Estimates for ideal, clean interfaces

Calculations on Ru(0001) on ZrO2-ended BaZrO3(001) (cubic perovskite structure) with estimated r2SCAN+rVV10 (remark: this method failed a lab check: a work of adhesion's change between two substrates) yield a separation work of 1.43 J m-2.
With estimated r2SCAN+rVV10, we obtain for R-3m KPrO2(0001) on P42/mmc PtS(100) an ideal work of separation (W_sep) of 1.03 J m-2.
With estimated r2SCAN+rVV10, we obtain for I4/mcm CuAl2(211) on Pm-3m ScRh3(111) an ideal work of separation (W_sep) of 4.06 J m-2.
Calculations on Sb(0001) on Ta2O5(110) (B-type pentoxide structure) with estimated r2SCAN+rVV10 (remark: this method failed a lab check: a work of adhesion's change between two substrates) yield a separation work of 0.38 J m-2.
Calculations on P6₃mc AlN(101̄0) with an I4/mmm Ca₄P₂O(110) overlayer with estimated r2SCAN+rVV10 yield an ideal work of separation (W_sep) of 1.05 J m-2.
With estimated r2SCAN+rVV10, we obtain for P3₁21 AlAsO₄(0001) with a Cmc2₁ Si₂N₂O(010) overlayer an ideal work of separation (W_sep) of 2.24 J m-2.
With estimated r2SCAN+rVV10, we obtain for Fm3̄m Au(100) with a P6₃mc MoN(101̄0) overlayer an ideal work of separation (W_sep) of 2.34 J m-2.
With estimated r2SCAN+rVV10, we obtain for Fm3̄m AgBr(100) with a P2₁/m MoTe₂(001) overlayer (remark: this method failed a lab check: work of separation) an ideal work of separation (W_sep) of 0.39 J m-2.
Calculations on P4/nmm CaHCl(001) with a Pm3̄m PrCd(110) overlayer with estimated r2SCAN+rVV10 (remark: this method failed a lab check: work of separation) yield an ideal work of separation (W_sep) of 0.39 J m-2.
With estimated r2SCAN+rVV10, we obtain for Fm-3m RbBr(100) on P-3m1 Hf2N2S(01-11) an ideal work of separation (W_sep) of 0.32 J m-2.
With estimated r2SCAN+rVV10, we obtain for Pm3̄m ZrRu(100) with an Im3̄m Li(110) overlayer an ideal work of separation (W_sep) of 2.56 J m-2.
With estimated r2SCAN+rVV10, we obtain for Immm V₃B₄(110) with a Pa3̄ PdAs₂(100) overlayer an ideal work of separation (W_sep) of 2.59 J m-2.
Calculations on Fd3̄m Si(110) with a P4/nmm BiOF(001) overlayer with estimated r2SCAN+rVV10 yield an ideal work of separation (W_sep) of 0.95 J m-2.
With estimated r2SCAN+rVV10, we obtain for the TaC(001) (rock salt type)–Pb(001) interface (remark: this method has passed no lab check, and failed one on pairs that react) a separation work of 0.98 J m-2.
Calculations on P3̄1m Ta₂N(101̄0) with a Cmcm ScSi(001) overlayer with estimated r2SCAN+rVV10 yield an ideal work of separation (W_sep) of 3.17 J m-2.
With estimated r2SCAN+rVV10, we obtain for P2/c ScTaO₄(110) with a P3̄m1 Ta₂C(101̄0) overlayer (remark: this method failed a lab check: work of separation) an ideal work of separation (W_sep) of 3.02 J m-2.
Calculations on P3̄m1 Hf₂N₂S(0001) with a R3̄m PtCoO₂(011̄2) overlayer with estimated r2SCAN+rVV10 (remark: this method failed a lab check: work of separation) yield an ideal work of separation (W_sep) of 2.08 J m-2.
With estimated r2SCAN+rVV10, we obtain for P4₂/mnm MgSb₂O₆(100) with an Im3̄m W(100) overlayer (remark: this method failed a lab check: work of separation) an ideal work of separation (W_sep) of 4.09 J m-2.
Calculations on R-3m Ti5Al2C3(0001) on R-3c Zr3O(11-23) with estimated r2SCAN+rVV10 yield an ideal work of separation (W_sep) of 3.45 J m-2.
Calculations on P6̄m2 WC(101̄1) with a Fd3̄m PrMg₂(111) overlayer with estimated r2SCAN+rVV10 yield an ideal work of separation (W_sep) of 3.09 J m-2.
Calculations on P3̄1m Ta₂N(101̄0) with a Pm3̄m ZrRh₃(111) overlayer with estimated r2SCAN+rVV10 yield an ideal work of separation (W_sep) of 4.61 J m-2.
With estimated r2SCAN+rVV10, we obtain for P6̄m2 MoC(112̄0) with a Pm3̄m SmRh(111) overlayer an ideal work of separation (W_sep) of 3.75 J m-2.
With estimated r2SCAN+rVV10, we obtain for the YTaO₄(1̄11) (M′-fergusonite type)–Co(0001) interface (remark: this method failed a lab check: a work of adhesion's change between two substrates) a separation work of 1.15 J m-2.
Calculations on the ZrSi₂(001) (C49 type)–Ni(111) interface with estimated r2SCAN+rVV10 (remark: this method has passed no lab check, and failed one on pairs that react) yield a separation work of 3.97 J m-2.
Calculations on P2₁/c TaON(100) with a Pm3̄n Nb₃Sn(100) overlayer with estimated r2SCAN+rVV10 (remark: this method failed a lab check: work of separation) yield an ideal work of separation (W_sep) of 2.94 J m-2.
With estimated r2SCAN+rVV10, we obtain for I4/mcm Zr2Si(001) on Fm-3m YN(100) (remark: this method failed a lab check: work of separation) an ideal work of separation (W_sep) of 2.42 J m-2.
With estimated r2SCAN+rVV10, we obtain for Pnnm CuSe2(010) on I-42m Zr3GeO8(101) (remark: this method failed a lab check: work of separation) an ideal work of separation (W_sep) of 0.59 J m-2.
Calculations on R3̄m RbHoO₂(0001) with a Pm3̄m BaMoO₃(100) overlayer with estimated r2SCAN+rVV10 (remark: this method failed a lab check: work of separation) yield an ideal work of separation (W_sep) of 0.51 J m-2.
Calculations on F-43m LiZnP(110) on F-43m TiPtGe(110) with estimated r2SCAN+rVV10 yield an ideal work of separation (W_sep) of 2.51 J m-2.
Calculations on Fm3̄m Cs₂TeCl₆(111) with a Fm3̄m LuS(100) overlayer with estimated r2SCAN+rVV10 (remark: this method failed a lab check: work of separation) yield an ideal work of separation (W_sep) of 1.26 J m-2.
Calculations on P42/mnm TaO2(100) on P6322 Ni3N(0001) with estimated r2SCAN+rVV10 yield an ideal work of separation (W_sep) of 2.08 J m-2.
Calculations on Fm-3m CoSi2(110) on P-3m1 Ni2In3(0001) with estimated r2SCAN+rVV10 yield an ideal work of separation (W_sep) of 2.25 J m-2.